Machine-learning estimates, not calculations

- 2H-MoS2, P-Zr pair (P(Mo)–Zr(Mo)): surrogate hybrid DFT (HSE06) (remark: shallow levels aren't counted) (-2/-3) defect level below the bottom of the conduction band 0.37 eV
- 4H-SiC [P63mc], Mg on C's site next to Te on C's site: ML-predicted hybrid DFT (HSE06) (remark: shallow levels aren't counted) (+1/0) defect level below the bottom of the conduction band 1.75 eV
- m-HfO2, H-Mn pair (H(i)–Mn(i)): ML-estimated hybrid DFT (HSE06) (remark: shallow levels aren't counted) (+4/+3) defect level below the bottom of the conduction band 3.88 eV
- BN [No. 216], Fe-N pair (Fe(B)–N(i)): surrogate hybrid DFT (HSE06) (remark: shallow levels aren't counted) (+1/0) defect level below the bottom of the conduction band 4.39 eV
- 2H-WS2 [No. 194], K-Sn pair (K(W)–Sn(W)): surrogate hybrid DFT (HSE06) (remark: shallow levels aren't counted) (-1/-2) defect level below the bottom of the conduction band 0.5 eV
- A-La2O3, Be-vacancy pair (Be(La)–V(La)): estimated hybrid DFT (HSE06) (remark: shallow levels aren't counted) (-2/-4) defect level below the bottom of the conduction band 3.49 eV
- Ge, N-F pair (N(Ge)–F(i)): ML-hybrid DFT (HSE06) (remark: shallow levels aren't counted) (0/-2) defect level below the bottom of the conduction band 0 eV
- CdTe, Cl-Si pair (Cl(Te)–Si(Cd)): ML-estimated hybrid DFT (HSE06) (remark: shallow levels aren't counted) (+3/+1) defect level below the bottom of the conduction band 0.81 eV
- CuAu-I ordered InGaAs2 [P-4m2], B on In's site next to interstitial Ga, an ordered alloy: ML-estimated hybrid DFT (HSE06) (remark: shallow levels aren't counted) (+3/+1) defect level below the bottom of the conduction band 0.59 eV
- Si, Ag-Co pair (Ag(Si)–Co(i)): surrogate hybrid DFT (HSE06) (remark: shallow levels aren't counted) (+1/0) defect level below the bottom of the conduction band 0.75 eV
- zircon-type HfSiO4, Br-N pair (Br(O)–N(O)): ML-predicted hybrid DFT (HSE06) (remark: shallow levels aren't counted) (+1/0) defect level below the bottom of the conduction band 4.94 eV
- monoclinic ZrO2 [No. 14], Re-W pair (Re(Zr)–W(Zr)): ML-hybrid DFT (HSE06) (remark: shallow levels aren't counted) (+2/+1) defect level below the bottom of the conduction band 1.88 eV